Machine-learning estimates, not calculations

Compound	Space group	System	Theory	Remark	Result
wurtzite ZnO	-	complex of a germanium atom occupying a zinc site and substitutional hafnium on the zinc sublattice	ML-estimated HSE06	-	binding energy of the complex formed via Ge_Zn(0) + Hf_Zn(+2) + e⁻ → Ge_Zn–Hf_Zn(+1) 0.42 eV
zinc-blende SiGe	F-43m	Cu on Ge's site next to P on Ge's site, an ordered alloy	surrogate HSE06	-	complex binding energy for total charge 0 0.54 eV
monoclinic HfO2	-	substitutional Fe on the Hf sublattice next to interstitial H	ML-predicted HSE06	-	Fermi-level-dependent binding energy at the host's own trapped hole's level -0.09 eV
CuAu-I ordered InGaAs2	-	nearest-neighbor pair of Ge replacing an In atom and an Ag_Ga substitution, an ordered alloy	ML-estimated HSE06	shallow levels aren't counted	0/-1 charge-state transition energy above the VBM 0.2 eV
diamond cubic Si	-	one Bi atom in place of a host Si atom directly beside Zr occupying one Si site	estimated HSE06	-	binding energy at E_F = the conduction band's bottom 0.1 eV
cubic In2O3	-	V_O-Li_i complex	ML-HSE06	-	defect-pair binding energy for v_O(+1) + Li_i(+1) + e⁻ → v_O–Li_i(+1) -0.02 eV
2H-MoS2	-	first-neighbour pair formed by substitutional K on the Mo site and an extra F atom between lattice sites	ML-predicted HSE06	shallow levels aren't counted	distance of the -1/-2 level below the conduction band 0.83 eV
wurtzite GaN	-	K_i defect immediately neighbouring Cl on the N sublattice	surrogate HSE06	-	binding energy (positive if they attract) (Cl_N(+2) + K_i(+1) → Cl_N–K_i(+3)) -0.89 eV
crystalline InGaZnO4, with Ga and Zn ordered in rows	-	Nb on In's site next to Sn on Zn's site	ML-predicted HSE06	-	reaction energy gain for Nb_In(+2) + Sn_Zn(+2) → Nb_In–Sn_Zn(+4) -0.96 eV
zinc-blende AlAs	F-43m	C interstitial in the first coordination shell of substitutional Mn on the Al site	estimated HSE06	shallow levels aren't counted	transition level above valence band (+1/0) 0.44 eV
α-quartz SiO2	-	K on the Si site paired with a K atom at an interstitial site	ML-HSE06	-	binding energy, neutral complex from neutral partners 8.06 eV
zinc-blende InP	-	Y_In-Cl_i complex	ML-estimated HSE06	shallow levels aren't counted	transition level above valence band (+1/-1) 0.85 eV
monoclinic ZrO2	-	interstitially diffusing Ag [0]	ML-r2SCAN	-	migration barrier 1.77 eV
β-Ga2O3	C2/m	one Fe atom in place of a host Ga atom in the first coordination shell of an extra Ni atom between lattice sites	estimated HSE06	shallow levels aren't counted	transition level above valence band (+2/+1) 2.23 eV
bixbyite Sc2O3	-	first-neighbour pair formed by an interstitial Na atom and the Mn-on-Sc substitution	ML-estimated HSE06	-	reaction energy gain for Mn_Sc(+1) + Na_i(+1) → Mn_Sc–Na_i(+2) -0.04 eV
zinc-blende CdTe	-	nearest-neighbor pair of Zn on the Cd site and Zn in place of one Cd atom	surrogate HSE06	-	energy gain upon Zn_Cd(0) + Zn_Cd(0) → Zn_Cd–Zn_Cd(0) 0.06 eV
ZnSe	F-43m	Ru(i) in the +1 charge state, zinc-blende	surrogate r2SCAN	-	migration enthalpy 0.59 eV
zinc-blende GaAs	-	complex of Nb substituting for Ga and a H_i interstitial	ML-estimated HSE06	-	binding energy of the neutral pair 1.23 eV
WSe2	P63/mmc	Br migration by the interstitial mechanism, bulk 2H, charge -1	ML-predicted HSE06	-	diffusion barrier 1.28 eV
WS2	P63/mmc	Pd interstitial with charge +2, bulk 2H	estimated HSE06	-	activation energy for migration 0.99 eV
4H-SiC	-	0 state of the interstitial Mn atom	surrogate HSE06	-	diffusion barrier 2.2 eV
cubic BN	-	Be on the B sublattice and P at a site normally held by N on neighbouring sites	ML-estimated HSE06	shallow levels aren't counted	thermodynamic +2/+1 level above the valence band 0.21 eV
C	Fd-3m	single W atom replacing C as a nearest neighbour of Sn substituting for C	ML-HSE06	shallow levels aren't counted	transition level above valence band (0/-1) 4.26 eV
α-Al2O3	-	first-neighbour pair formed by an interstitial O atom and an extra Na atom between lattice sites	surrogate HSE06	-	binding energy for Na_i(+1) + O_i(-2) → Na_i–O_i(-1) 1.4 eV
zinc-blende GaP	-	Sc replacing a Ga atom next to a Mn interstitial	ML-predicted HSE06	shallow levels aren't counted	transition level above valence band (+1/0) 1.27 eV
GeO2	P3121	C migration by the vacancy mechanism, α-quartz, on O's site, paired with a vacancy of O, charge +2	estimated HSE06	-	migration barrier 2.81 eV
anatase TiO2	-	complex of the Cl_i defect and one Cr atom in an interstitial position at nearest-neighbour separation	ML-predicted HSE06	-	binding energy (positive if they attract) (Cl_i(0) + Cr_i(+1) → Cl_i–Cr_i(+1)) 0.38 eV
TiC	-	vacancy-mediated S_Ti (V_Ti partner), rock-salt	estimated r2SCAN	-	migration barrier 4.84 eV
hexagonal La2O3	P-3m1	C substituting for La next to Y on the La site	estimated HSE06	-	binding energy (positive if they attract) (Fermi level at mid-gap) 0.38 eV
rutile SnO2	P42/mnm	Nb_Sn-W_Sn pair	ML-predicted HSE06	-	neutral-state association energy 0.22 eV
HfZrO4	Pc	nearest-neighbour configuration of La at a site normally held by Hf and P substituting for Hf, an ordered alloy	ML-predicted HSE06	-	binding energy for La_Hf(-1) + P_Hf(-1) → La_Hf–P_Hf(-2) 0.24 eV
Cu2O	Pn-3m	Zn substituting for Cu paired with a Cr atom at an interstitial site	ML-estimated HSE06	shallow levels aren't counted	energy of the +2/+1 transition above the valence band top 0.65 eV